Within an ML model of a learned potential, amorphous Y42S35Mg23 oxynitride with 15% N is found to have a density of 4.20 g/cm3. CoUS3 (cobalt uranium sulfide) in Pnma, No. 62 was studied in ML-DFT-r2SCAN, where its plasma energy ħω_p equals 0.68 eV. Within ML-r2SCAN+rVV10, hexagonal BN (0001) covered by Pd2Si (10-10) (remark: this method failed a lab check) is found to have a work of separation of 0.43 J/m^2. amorphous Fe80Al20 oxide was studied in ML-r2SCAN with HSE06's shift (remark: a learned potential made the glass; this method failed a lab check), where its estimated optical gap E_opt from Tauc extrapolation equals 3.87 eV.